Machine-learning estimates

With ML-r2SCAN with HSE06 band edges, we obtain for the Ca_Sr defect in monoclinic Sr5Ga6O14 [No. 14] (under the most favorable growth conditions for the defect) (remark: further charges may be stable) a formation energy (charge -1, Fermi level at VBM) of 5.52 eV.